Machine-learning estimates, not calculations

Crystal; Symmetry; System; Functional; E_B (neutral) [eV]
3C-SiC; F-43m; nearest-neighbor pair of a Sn_Si substitution and cobalt at a carbon site; ML-estimated HSE06; 0.25